Calculated results with some random noise added

formula & symmetry & case & theory & remark & result \\
\hline
corundum (alumina) & - & calcium–yttrium defect pair (Ca$_\text{Al}$–Y$_\text{Al}$) & approximate HSE & - & (0/1+) charge transition level above the VBM 0.52 eV \\
β-gallium oxide & C2/m & vacancy-mediated germanium diffusion on the gallium sublattice, -2 charge state & approximate r²SCAN & - & [0 1 0] migration barrier 3.02 eV \\
Ge (germanium) & - & tin-vacancy complex (Sn$_\text{Ge}$–V$_\text{Ge}$) & approximate HSE & - & association energy (> 0 is attractive) for (Sn$_\text{Ge}$-V$_\text{Ge}$)$^{2-}$ formed from Sn$_\text{Ge}^{0}$ + V$_\text{Ge}^{2-}$ 0.7 eV \\
cubic Y2O3 & Ia-3 & F on O's site next to a vacancy of Y & approximate HSE & - & association energy (> 0 is attractive) for neutral defects 4.53 eV \\
Si (silicon) & - & indium–tin defect pair (In$_\text{Si}$–Sn$_\text{Si}$) & approximate HSE & - & association energy (> 0 is attractive) for (In$_\text{Si}$-Sn$_\text{Si}$)$^{0}$ formed from In$_\text{Si}^{0}$ + Sn$_\text{Si}^{0}$ -0.22 eV \\
ZrO2 & P21/c & Ta migration by the interstitial mechanism, monoclinic, charge +5 & approximate HSE & The lowest form's or the saddle's largest moves, in the smaller cell and then in HSE06, add up to over 0.8 Å, so HSE06's value is less sure & [1 0 1] migration barrier 2.06 eV \\
Si2N2O & Cmc21 & Al on Si's site next to Al on Si's site & approximate HSE & - & (0/1+) charge transition level above the VBM 0.61 eV \\
m-hafnium oxide & - & strontium–yttrium defect pair (Sr$_\text{Hf}$–Y$_\text{Hf}$) & approximate HSE & the host may rearrange around Sr_Hf–Y_Hf(-1) & (3-/1-) charge transition level above the VBM 1.7 eV \\
alpha-quartz silica & P3$_2$21 & hafnium–magnesium defect pair (Hf$_\text{Si}$–Mg$_\text{Si}$) & approximate HSE & the host may rearrange around Hf_Si–Mg_Si(0); the host may rearrange around Mg_Si(0) & association energy (> 0 is attractive) for (Hf$_\text{Si}$-Mg$_\text{Si}$)$^{0}$ formed from Hf$_\text{Si}^{0}$ + Mg$_\text{Si}^{0}$ 1.36 eV \\
bixbyite scandium oxide & Ia$\bar{3}$ & vacancy-mediated boron diffusion on the scandium sublattice, -3 charge state & approximate r²SCAN & - & energy barrier for three-dimensional migration 2.84 eV \\
HfZrO$_4$ (HZO) & Pc & lanthanum–tantalum defect pair (La$_\text{Hf}$–Ta$_\text{Hf}$), compositionally ordered alloy & approximate HSE & some electrons of La_Hf–Ta_Hf(-3) may be the host's own; some electrons of La_Hf–Ta_Hf(-4) may be the host's own & (4-/3-) charge transition level above the VBM 5.23 eV \\
GaP (gallium phosphide) & - & oxygen–silicon defect pair (O$_\text{P}$–Si$_\text{Ga}$) & approximate HSE & O_P–Si_Ga(-2) has rearranged away from the named sites & (2-/0) charge transition level above the VBM 1.76 eV \\
2H-MoS2 & P63/mmc & Cl on S's site next to Nb on Mo's site & approximate HSE & - & association energy (> 0 is attractive) for neutral defects 1.62 eV \\
AlAs (aluminum arsenide) & - & carbon–tellurium defect pair (C$_\text{As}$–Te$_\text{As}$) & approximate HSE & - & association energy (> 0 is attractive) for neutral defects 2.84 eV \\
4H-SiC & P63mc & As on Si's site next to Cl on C's site & approximate HSE & - & association energy (> 0 is attractive) for (As$_\text{Si}$-Cl$_\text{C}$)$^{0}$ formed from As$_\text{Si}^{1+}$ + Cl$_\text{C}^{1-}$ 1.54 eV \\
α-tin monoxide & - & oxygen–tin divacancy (V$_\text{O}$–V$_\text{Sn}$) & approximate HSE & - & association energy (> 0 is attractive) for neutral defects 1.58 eV \\